Rough figures, taken from calculations and perturbed at random

We ran approximate HSE06 on an O monovacancy adjacent to C replacing O in polar orthorhombic HfO2 (space group Pca2_1) and found that its transition level ε(4-/2-) measured from the VBM is 5.17 eV.